Estimates for ideal, clean interfaces

Compound, Functional, Work of separation W_sep [J/m2]
CaWO4(112) on a TlInS2(0001) substrate, surrogate r2SCAN+rVV10, 0.3